Estimated by a model fitted to DFT

Q: What does ML-predicted HSE06 give for the Fe_i defect directly beside an extra H atom between lattice sites in β-Si3N4?
A: The binding energy (positive if they attract) (between neutral defects) is 2.2 eV.

Task: estimate the estimated HSE06 result for oxygen substituting for selenium beside indium on the tungsten site in 2H-WSe2.
Answer: binding energy (positive if they attract) (In_W(0) + O_Se(0) → In_W–O_Se(0)) 0.46 eV

Task: estimate the ML-predicted HSE06 result for the C_Si-P_Si pair in c-Si.
Answer: energy lowering upon pairing, C_Si(0) + P_Si(+1) + 2 e⁻ → C_Si–P_Si(-1) 0.17 eV

Q: What does ML-predicted HSE06 give for a single Te atom replacing O immediately neighbouring the Ta_Hf substitutional defect in hafnon, HfSiO4?
A: The binding energy (positive if they attract) (Fermi level at mid-gap) is 0.62 eV.

Q: What does surrogate HSE06 give for Sn substituting for Si and the Y-on-Si substitution on neighbouring sites in α-quartz SiO2 (P3221)?
A: The neutral binding energy is 0.27 eV.

Task: estimate the ML-estimated HSE06 result for the Si_Ca-Y_Ca pair in CaF2 (Fm-3m).
Answer: binding energy for all-neutral constituents 1.19 eV

Q: What does ML-estimated HSE06 give for a complex of Fe at a Hf site and a Mn atom occupying a Hf site in monoclinic HfO2?
A: The binding energy (positive if they attract) (Fe_Hf(-1) + Mn_Hf(-2) → Fe_Hf–Mn_Hf(-3)) is -0.23 eV.

Task: estimate the ML-HSE06 result for an extra, interstitial iron atom beside hafnium on the zirconium site in monoclinic ZrO2 (P21/c).
Answer: binding energy (positive if they attract) (Fermi level at the conduction band's bottom) 0.14 eV

Q: What does ML-estimated HSE06 give for I on the O sublattice as a nearest neighbour of Ti at a site normally held by Al in α-Al2O3?
A: The binding energy (positive if they attract) (I_O(-1) + Ti_Al(-1) → I_O–Ti_Al(-2)) is 0.76 eV.

Q: What does estimated HSE06 give for the Br_As-H_i complex in zinc-blende AlAs?
A: The pair binding energy for a Fermi level at the valence band's top is -0.59 eV.

Q: What does ML-predicted HSE06 give for S on the O site paired with a Sn_Zn substitution in wurtzite ZnO (P63mc)?
A: The binding energy for S_O(0) + Sn_Zn(+2) → S_O–Sn_Zn(+2) is -0.03 eV.

Q: What does surrogate HSE06 give for the C_O-Hf_Sn pair in rutile SnO2 (P42/mnm)?
A: The binding energy (attraction positive) for C_O(+2) + Hf_Sn(0) → C_O–Hf_Sn(+2) is 0.07 eV.

Task: estimate the ML-HSE06 result for the Ag_B-Ni_i complex in bulk hexagonal BN.
Answer: binding energy for Ag_B(-1) + Ni_i(+1) → Ag_B–Ni_i(0) 3.3 eV

Task: estimate the ML-HSE06 result for F at a Se site next to Hf substituting for Zn in sphalerite ZnSe.
Answer: binding energy of the pair in charge state +1 1.15 eV

Q: What does ML-predicted HSE06 give for a complex of an iodine atom occupying a nitrogen site and substitutional sodium on the gallium sublattice in wurtzite GaN?
A: The fixed-charge binding energy for I_N(+2) + Na_Ga(-1) → I_N–Na_Ga(+1) is 2.12 eV.

Q: What does ML-HSE06 give for Ga replacing a Sc atom next to Si on the O site in bixbyite Sc2O3?
A: The charge-conserving binding energy for Ga_Sc(0) + Si_O(-1) → Ga_Sc–Si_O(-1) is 1.41 eV.

Task: estimate the surrogate HSE06 result for N replacing an O atom paired with Nb on the In site in bixbyite In2O3.
Answer: fixed-charge binding energy (q = +1) 1.33 eV

Q: What does estimated hybrid DFT (HSE06) give for a substitutional strontium impurity at the silicon site paired with a substitutional vanadium impurity at the silicon site in 4H-silicon carbide?
A: The binding energy of the complex (positive means attraction) for neutral pair from neutral constituents is 1.1 eV.

Q: What does estimated HSE06 give for interstitial Fe next to interstitial H in molybdenite (MoS2) (P63/mmc)?
A: The binding energy with pair and constituents neutral is 1.32 eV.

Task: estimate the ML-HSE06 result for Fe occupying one Zn site and Al occupying one Ga site side by side in InGaZnO4 (P2/m) (an ordered alloy).
Answer: E_B (neutral) 0.04 eV

Task: estimate the ML-HSE06 result for a complex of indium on the zirconium site and a Na_Zr substitution in Hf0.5Zr0.5O2 in hafnia's polar orthorhombic form, with Hf and Zr in alternate (001) planes.
Answer: complex binding energy with E_F at mid-gap -0.37 eV

Task: estimate the estimated HSE06 result for a complex of Ge replacing a Ga atom and Te in place of one O atom in beta-Ga2O3.
Answer: binding energy of the +5 complex -1.43 eV

Task: estimate the estimated HSE06 result for P replacing a C atom beside Cl replacing a C atom in diamond.
Answer: binding energy (positive if they attract) (between neutral defects) 2.14 eV

Q: What does ML-HSE06 give for the K_i defect with an interstitial Cr atom as its nearest neighbour in zinc-blende SiGe (an ordered alloy)?
A: The binding energy (positive if they attract) (Cr_i(0) + K_i(+1) → Cr_i–K_i(+1)) is 0.34 eV.

Task: estimate the ML-HSE06 result for Ta in place of one Sn atom beside Be substituting for Sn in litharge-type SnO.
Answer: Fermi-level-dependent binding energy at mid-gap 0.19 eV

Task: estimate the ML-estimated HSE06 result for the S_O-Cl_i complex in wurtzite BeO (P63mc).
Answer: binding energy (attraction positive) for S_O(0) + Cl_i(-1) → S_O–Cl_i(-1) 0.94 eV

Task: estimate the surrogate HSE06 result for the nearest-neighbour pair of one Co atom in an interstitial position and Ti occupying one Zn site in zinc-blende ZnS.
Answer: binding energy (positive if they attract) (between neutral defects) 0.77 eV

Q: What does ML-predicted HSE06 give for Al on Ge's site next to interstitial K in α-quartz GeO2 (P3121)?
A: The binding energy with the Fermi level at the host's own trapped hole's level is -0.04 eV.

Task: estimate the ML-estimated HSE06 result for the first-neighbour pair formed by the Ta_Si substitutional defect and a single Ga atom replacing Si in sinoite (Si2N2O).
Answer: binding energy of the pair in charge state -1 0.14 eV

Q: What does ML-estimated HSE06 give for the nearest-neighbour configuration of K at a site normally held by Cu and the C-on-Cu substitution in Cu2O (Pn-3m)?
A: The association energy for C_Cu(-1) + K_Cu(0) → C_Cu–K_Cu(-1) is 0.8 eV.

Task: estimate the estimated HSE06 result for a complex of a single Ag atom replacing Y and the C_O substitutional defect at nearest-neighbour separation in cubic Y2O3 (Ia-3).
Answer: binding energy (positive if they attract) (Fermi level at the conduction band's bottom) -0.9 eV

Task: estimate the ML-HSE06 result for an empty Ga lattice site next to an interstitial Co atom in zinc-blende GaAs (F-43m).
Answer: binding energy (positive if they attract) (Fermi level at mid-gap) 1.56 eV